Approximate values from a learned model for possibly hypothetical materials:

We ran ML-r²SCAN+rVV10 with HSE06 band edges on orthorhombic Cu$_{2}$HgSiS$_{4}$(010) on top of tetragonal HgCdTe$_{2}$(100) [zincblende (110)] and found that its E$_{v}$(Cu$_{2}$HgSiS$_{4}$) - E$_{v}$(HgCdTe$_{2}$) is -0.51 eV.
We ran ML-r²SCAN+rVV10 with HSE06 band edges on tetragonal HfO$_{2}$(001) on top of monoclinic Ba$_{2}$ZnO$_{3}$(001) and found that its E$_{v}$(HfO$_{2}$) - E$_{v}$(Ba$_{2}$ZnO$_{3}$) is -1.31 eV.
We ran ML-r²SCAN+rVV10 with HSE06 band edges on cubic Mg$_{3}$NF$_{3}$(100) on top of cubic CdF$_{2}$(110) and found that its E$_{v}$(Mg$_{3}$NF$_{3}$) - E$_{v}$(CdF$_{2}$) is 2.99 eV.
We ran ML-r²SCAN+rVV10 with HSE06 band edges on F-43m GaAs(110) on P4/nmm BaHfN2(001) and found that its E$_{v}$(GaAs) - E$_{v}$(BaHfN$_{2}$) is -0.85 eV.
We ran ML-r²SCAN+rVV10 with HSE06 band edges on rhombohedral Ga$_{2}$O$_{3}$(01-12) on top of cubic TmN(100) (remark: 4f levels left out) and found that its E$_{v}$(Ga$_{2}$O$_{3}$) - E$_{v}$(TmN) is -2.84 eV.
We ran ML-r²SCAN+rVV10 with HSE06 band edges on Amm2 BaTiO3(010) on R-3c IrF3(0001) and found that its E$_{v}$(BaTiO$_{3}$) - E$_{v}$(IrF$_{3}$) is -0.80 eV.
When cubic CoO(100) on top of orthorhombic SrBi$_{2}$Ta$_{2}$O$_{9}$(100) is calculated with ML-r²SCAN+rVV10 with HSE06 band edges, the E$_{v}$(CoO) - E$_{v}$(SrBi$_{2}$Ta$_{2}$O$_{9}$) is 1.86 eV.
We ran ML-r²SCAN+rVV10 with HSE06 band edges on rhombohedral AlF$_{3}$(10-14) on top of cubic Si(100) and found that its E$_{v}$(AlF$_{3}$) - E$_{v}$(Si) is -7.14 eV.
We ran ML-r²SCAN+rVV10 with HSE06 band edges on tetragonal ThOSe(001) on top of orthorhombic BaMgF$_{4}$(010) and found that its E$_{v}$(ThOSe) - E$_{v}$(BaMgF$_{4}$) is 4.30 eV.
When F-43m ZnTe(110) on R-3c AlF3(10-14) is calculated with ML-r²SCAN+rVV10 with HSE06 band edges, the E$_{v}$(ZnTe) - E$_{v}$(AlF$_{3}$) is 6.83 eV.
When trigonal Ge$_{3}$N$_{4}$(10-10) on top of orthorhombic BaTiO$_{3}$(100) is calculated with ML-r²SCAN+rVV10 with HSE06 band edges, the E$_{v}$(Ge$_{3}$N$_{4}$) - E$_{v}$(BaTiO$_{3}$) is 1.42 eV.
When tetragonal SrMoO$_{4}$(101) on top of cubic BN(100), coincidence cell 2 is calculated with ML-r²SCAN+rVV10 with HSE06 band edges, the E$_{v}$(SrMoO$_{4}$) - E$_{v}$(BN) is -3.34 eV.